Machine-learning estimates, not calculations

compound & system & theory & result \\
\hline
m-HfO$_2$ & Nb–Si complex (NbHf–SiO) & ML-estimated HSE06 & binding energy (positive if they attract) (Fermi level at the conduction band's bottom) 0.2 eV \\
alpha-quartz SiO$_2$ & B–Zn complex (BSi–ZnSi) & estimated HSE06 & binding energy (positive if they attract) (Fermi level at the valence band's top) 0.96 eV \\